Estimates, from a fitted model

Columns: ML-estimated lattice thermal conductivity κ_L [W m⁻¹ K⁻¹]; ML-estimated volume per atom [Å³/atom]; ML-estimated formation enthalpy [eV per atom]; ML-estimated volume modulus [GPa]
RuGa₂S: 3.3, 16.4, -0.53, 110
PrBPt₂: 3.2, 16.9, -0.88, 150
RuGe0.1Sb2Te0.9: 1.3, 24, -0.28, 78
Ge₆.₈Ni₄P₅.₂: 8, 15.8, -0.28, 120
Cu₀.₀₁Bi₂Te₂.₆₃Se₀.₃₇: 0.8, 33, -0.18, 37
MgGe₂Te: 6.5, 28, -0.35, 50
CS₀.₅O₁.₅: 3.1, 18.6, -0.95, 5.2
EuAs2Se [Im-3]: 1.7, 26, -1.10, 43
SiAg₂CdSe₄: 0.41, 25, -0.43, 52
Ho₆Ni₀.₀₄Rh₀.₉₆Te₂: 2.2, 26, -0.95, 62
Ga₃NdB: 4.7, 17.2, -0.50, 100
RbSe: 0.66, 40, -1.09, 16
Cu0.98Mn0.96As0.9P0.1: 2.8, 15.1, -0.21, 78
RbLaZnAl4Te9: 0.8, 33, -0.86, 23
IrFe2As2: 4.4, 14.0, -0.25, 170
Mg₂CaP₂: 5.9, 22, -1.12, 58
CaCu₀.₄AsAu₀.₆: 1.6, 21, -0.84, 64
PtYb2S4: 3.4, 21, -1.58, 80
CuAgSb: 0.9, 18.4, 0.00, 80
Ag0.2Tl0.8InSe2: 0.49, 28, -0.54, 30
Ba₀.₉₂FeMn₃Sb₁₂.₀₄: 1.3, 25, -0.25, 65
Fe₄DyGe₁₂: 2.3, 15.9, -0.18, 120